Estimated by a model fitted to DFT

{"compound": "corundum Al2O3", "system": "Pd hopping between interstitial positions, triply positive", "method": "ML-predicted HSE06", "migration barrier [eV]": 3.31}
{"compound": "ZnGaInO4", "space_group": "#10", "system": "Lu–Mg defect pair (Lu_Ga–Mg_Zn), ordered alloy", "method": "surrogate HSE06", "complex binding energy for Lu_Ga (q = +1) + Mg_Zn (q = 0) -> (Lu_Ga–Mg_Zn) (q = +1) (energy cost of separating the pair) [eV]": 0.02}
{"compound": "4H-SiC", "space_group": "#186", "system": "Ge–Si defect pair (Ge_Si–Si_i)", "method": "estimated HSE06", "complex binding energy for Ge_Si (q = 0) + Si_i (q = +2) -> (Ge_Si–Si_i) (q = +2) (energy cost of separating the pair) [eV]": -0.1}
{"compound": "beta-Ga2O3", "space_group": "C2/m", "system": "Ti on Ga's site next to interstitial H", "method": "ML-predicted HSE06", "complex binding energy for neutral defects (energy cost of separating the pair) [eV]": 0.02}
{"compound": "Si2N2O", "space_group": "Cmc21", "system": "Be on Si's site next to Na on Si's site", "method": "ML-predicted HSE06", "complex binding energy for Be_Si (q = -2) + Na_Si (q = -2) -> (Be_Si–Na_Si) (q = -4) (energy cost of separating the pair) [eV]": -1.29}
{"compound": "monoclinic ZrO2", "system": "W–N defect pair (W_Zr–N_i)", "method": "estimated HSE06", "complex binding energy for W_Zr (q = +2) + N_i (q = +3) -> (W_Zr–N_i) (q = +5) (energy cost of separating the pair) [eV]": -0.7}
{"compound": "bixbyite In2O3", "space_group": "Ia-3", "system": "I on O's site next to Mo on In's site", "method": "surrogate HSE06", "remark": "shallow levels aren't counted", "(3+/4+) thermodynamic transition level above the valence band edge [eV]": 1.2}
{"compound": "CdTe", "system": "Ga–Sr defect pair (Ga_Te–Sr_Cd)", "method": "surrogate HSE06", "complex binding energy for neutral defects (energy cost of separating the pair) [eV]": 0.32}
{"compound": "h-BN", "space_group": "#194", "system": "N–F defect pair (N_B–F_i)", "method": "ML-predicted HSE06", "complex binding energy for N_B (q = 0) + F_i (q = -1) -> (N_B–F_i) (q = -1) (energy cost of separating the pair) [eV]": 1.05}
{"compound": "ZrHfO4", "space_group": "#7", "system": "W–Fe defect pair (W_Hf–Fe_i), ordered alloy", "method": "ML-estimated HSE06", "complex binding energy for neutral defects (energy cost of separating the pair) [eV]": 0.5}
{"compound": "MgO", "space_group": "Fm-3m", "system": "Se migration by the interstitial mechanism, rock-salt, charge 0", "method": "ML-predicted HSE06", "migration barrier [eV]": 1.11}
{"compound": "ZnO", "system": "Fe–N defect pair (Fe_Zn–N_i)", "method": "ML-predicted HSE06", "complex binding energy for Fermi level at the conduction band minimum (energy cost of separating the pair) [eV]": 0.6}
{"compound": "Si", "system": "P–Cu defect pair (P_Si–Cu_i)", "method": "ML-HSE06", "complex binding energy for P_Si (q = +1) + Cu_i (q = +1) -> (P_Si–Cu_i) (q = +2) (energy cost of separating the pair) [eV]": -0.46}
{"compound": "Ge", "system": "Sn–C defect pair (Sn_Ge–C_i)", "method": "estimated HSE06", "complex binding energy for neutral defects (energy cost of separating the pair) [eV]": 0.22}
{"compound": "monoclinic HfO2", "space_group": "P21/c", "system": "interstitial C next to interstitial Na", "method": "surrogate HSE06", "remark": "shallow levels aren't counted", "(3-/2-) thermodynamic transition level above the valence band edge [eV]": 5.47}
{"compound": "anatase TiO2", "system": "Mo hopping between interstitial positions, doubly positive", "method": "ML-predicted r²SCAN", "migration barrier [eV]": 1.49}
{"compound": "GaN", "system": "Ca–Ge defect pair (Ca_Ga–Ge_Ga)", "method": "ML-estimated HSE06", "complex binding energy for Ca_Ga (q = 0) + Ge_Ga (q = +1) -> (Ca_Ga–Ge_Ga) (q = +1) (energy cost of separating the pair) [eV]": 0.25}
{"compound": "cuprite Cu2O", "system": "P–H defect pair (P_Cu–H_i)", "method": "surrogate HSE06", "complex binding energy for P_Cu (q = +1) + H_i (q = 0) -> (P_Cu–H_i) (q = +1) (energy cost of separating the pair) [eV]": 1.36}
{"compound": "beta-Si3N4", "space_group": "#176", "system": "Ti–C defect pair (Ti_Si–C_i)", "method": "estimated HSE06", "complex binding energy for Ti_Si (q = 0) + C_i (q = +2) -> (Ti_Si–C_i) (q = +2) (energy cost of separating the pair) [eV]": 0.55}
{"compound": "zinc-blende SiGe", "space_group": "#216", "system": "P–Co defect pair (P_Si–Co_i), ordered alloy", "method": "surrogate HSE06", "complex binding energy for Fermi level at the valence band maximum (energy cost of separating the pair) [eV]": -0.38}
{"compound": "hafnon (HfSiO4)", "system": "Mo–Y defect pair (Mo_Hf–Y_Hf)", "method": "ML-predicted HSE06", "remark": "shallow levels aren't counted", "(2-/-) thermodynamic transition level above the valence band edge [eV]": 5.35}
{"compound": "C", "space_group": "Fd-3m", "system": "Si on C's site next to interstitial Na", "method": "estimated HSE06", "complex binding energy for Si_C (q = 0) + Na_i (q = +1) -> (Si_C–Na_i) (q = +1) (energy cost of separating the pair) [eV]": -0.18}
{"compound": "InP", "system": "Ge hopping between interstitial positions, net charge +4", "method": "ML-predicted r²SCAN", "migration barrier [eV]": 1.92}
{"compound": "AlN", "system": "As–B defect pair (As_N–B_Al)", "method": "ML-predicted HSE06", "complex binding energy for As_N (q = +2) + B_Al (q = +1) -> (As_N–B_Al) (q = +3) (energy cost of separating the pair) [eV]": 2.03}
{"compound": "alpha-quartz GeO2", "space_group": "#152", "system": "Ba–vacancy defect pair (Ba_Ge–v_O)", "method": "ML-HSE06", "complex binding energy for Ba_Ge (q = -1) + v_O (q = 0) -> (Ba_Ge–v_O) (q = -1) (energy cost of separating the pair) [eV]": 2.78}
{"compound": "CuAu-I ordered GaInAs2", "system": "B–H defect pair (B_In–H_i), ordered alloy", "method": "surrogate HSE06", "complex binding energy for Fermi level in the middle of the gap (energy cost of separating the pair) [eV]": 0.58}
{"compound": "2H-WS2", "space_group": "P63/mmc", "system": "Ca on W's site next to Li on W's site", "method": "ML-estimated HSE06", "complex binding energy for Ca_W (q = -1) + Li_W (q = -1) -> (Ca_W–Li_W) (q = -2) (energy cost of separating the pair) [eV]": 1.25}
{"compound": "fluorite-type CaF2", "system": "vacancy-mediated Sc diffusion on the Ca sublattice, singly negative", "method": "ML-HSE06", "migration barrier [eV]": 2.49}
{"compound": "GaAs", "space_group": "F-43m", "system": "Si migration by the vacancy mechanism, zinc-blende, on As's site, paired with a vacancy of As, charge +2", "method": "ML-predicted HSE06", "migration barrier [eV]": 2.31}
{"compound": "GaSb", "system": "N–Si defect pair (N_Sb–Si_Sb)", "method": "ML-estimated HSE06", "complex binding energy for neutral defects (energy cost of separating the pair) [eV]": -0.09}
{"compound": "cubic Y2O3", "system": "Zn–Zr defect pair (Zn_Y–Zr_Y)", "method": "ML-predicted HSE06", "remark": "shallow levels aren't counted", "(3-/2-) thermodynamic transition level above the valence band edge [eV]": 5.6}
{"compound": "rhombohedral AlLaO3", "system": "Mg–Mo defect pair (Mg_Al–Mo_La)", "method": "surrogate HSE06", "complex binding energy for Mg_Al (q = -1) + Mo_La (q = -2) -> (Mg_Al–Mo_La) (q = -3) (energy cost of separating the pair) [eV]": -0.11}